These calculated values have been blurred a little, so none is exact.

Note that the approximate r2SCAN transition level above valence band (-1/-2) for C on Si's site next to a vacancy of Si in β-Si3N4 (P63/m) (remark: the host may rearrange around C_Si–v_Si(-1); the host may rearrange around C_Si–v_Si(-2); C_Si–v_Si can rearrange into a lower defect) is about 1.90 eV.
Entry for diffusion of Zr-site vanadium via Zr vacancies in rock salt ZrN (remark: The lowest form has the vacancy as far from the guest as the definition allows, so they may repel, and be kept together only by the definition): approximate r2SCAN migration barrier (in all three dimensions) = about 3.81 eV.
The transition level above valence band (+3/+1) for the C–F complex (C_O–F_O) in monoclinic Ga₂O₃ (remark: the host may rearrange around C_O–F_O(+3)), according to approximate PBE0, is 2.45 eV.
Checked the approximate HSE06 + SOC hole barrier from the first layer into the second for an AlAsSb (Sb fraction 0.5625)/AlAsSb (Sb fraction 0.375) heterostructure grown on InAs₀.₂₅P₀.₇₅(001) and got about 0.06 eV.
For a system consisting of diffusion of O-site Cl via O vacancies in rhombohedral LaAlO₃ (+1 charge state) (remark: The final single points moved r2SCAN's barrier by +0.20 eV, so it depends on the k-points, or on which electronic state a run finds), the approximate r2SCAN top of the highest hop in which the guest moves is 2.85 eV.
